Values estimated by a neural network for known or invented materials (not calculations)

ML-r2SCAN+rVV10 with HSE06 band edges gives Se vacancy in BaAgSeF (P4/nmm) (remark: further charges may be stable) a donor ionization energy (0/+1) of 1.59 eV.